A fitted model's guesses for materials that may not exist.

We ran ML-r2SCAN meta-GGA on CsYBe$_{2}$F$_{8}$ (C2/m) and found that its mean electron effective mass is 0.7 m_e.
We ran ML-r2SCAN meta-GGA on CaIF7 (P21/m) and found that its mean electron effective mass is 3 m_e.
We ran ML-r2SCAN meta-GGA on Zr$_{3}$Ni$_{4}$As$_{4}$ (I$\bar{4}$2m) and found that its mean electron effective mass is 0.8 m_e.
We ran ML-r2SCAN meta-GGA on CaSn2Se2(PSe4)2 (Fddd) and found that its mean electron effective mass is 0.5 m_e.
When Sr$_{2}$RhRuO$_{6}$ (R$\bar{3}$) is calculated with ML-r2SCAN meta-GGA, the mean electron effective mass is 1.3 m_e.
We ran ML-r2SCAN+rVV10 on Sn2(PO4)F (P21/c) and found that its mean electron effective mass is 0.9 m_e.
We ran ML-r2SCAN+rVV10 on PS$_{5}$Br (P1) and found that its mean electron effective mass is 1.7 m_e.
When CuPdVO$_{6}$ (P1) is calculated with ML-HSE06 with spin-orbit coupling where it matters, over all directions, the mean electron effective mass is 3 m_e.
When Rb$_{7}$Er$_{6}$IrS$_{14}$ (R$\bar{3}$) is calculated with ML-r2SCAN meta-GGA, the mean electron effective mass is 1.4 m_e.
When Li$_{3}$In(AsO$_{4}$)$_{2}$ (P2$_{1}$/c) is calculated with ML-r2SCAN meta-GGA, the mean electron effective mass is 0.5 m_e.
We ran ML-r2SCAN meta-GGA on LuHPo (P$\bar{6}$m2) and found that its mean electron effective mass is 0.4 m_e.
We ran ML-HSE06 with spin-orbit coupling where it matters, over all directions on Ge$_{6}$As$_{2}$P$_{6}$S$_{3}$ (P31m) (carriers: electrons) and found that its mean electron effective mass is 0.4 m_e.
When Na$_{2}$Sr$_{2}$PuHgF$_{11}$ (P2$_{1}$/c) is calculated with ML-r2SCAN meta-GGA, the mean electron effective mass is 1.7 m_e.
When CuP$_{2}$ (P2$_{1}$/c) is calculated with ML-r2SCAN meta-GGA, the mean electron effective mass is 0.5 m_e.
We ran ML-r2SCAN meta-GGA on ordered InAgSn$_{0.5}$Ge$_{0.5}$S$_{4}$ (P$\bar{1}$) and found that its mean electron effective mass is 0.26 m_e.
When PuO$_{4}$ (I$\bar{4}$2m) is calculated with ML-r2SCAN+rVV10, the mean electron effective mass is 5 m_e.